Surrogate-model predictions

| compound | symmetry | system | theory | result |
|---|---|---|---|---|
| tetragonal STO | I4/mcm | Sb incorporated on the Ti sublattice next to Li incorporated on the Sr sublattice | estimated HSE06 | pairing energy (energy released on pairing) for Fermi level at the host's own trapped hole's level 0.05 eV |
| α-aluminum oxide | - | F at an interstitial site next to Ca incorporated on the Al sublattice | ML-predicted HSE06 | pairing energy (energy released on pairing) for Ca_Al⁻¹ + Fᵢ⁰ -> (Ca_Al-Fᵢ)⁻¹ 0.83 eV |
| zincblende boron nitride | - | P incorporated on the N sublattice next to As incorporated on the B sublattice | ML-predicted HSE06 | pairing energy (energy released on pairing) for neutral pair from neutral constituents 0.69 eV |
| zincite (zinc oxide) | - | Na at an interstitial site next to Ta incorporated on the Zn sublattice | ML-estimated HSE06 | pairing energy (energy released on pairing) for EF at the CBM -0.43 eV |